Crystal	Space group	Theory	Effective mass (holes) [m_0]
C₂₈H₃₂N₂Hf₂	P-1	ML-r2SCAN+rVV10	9.4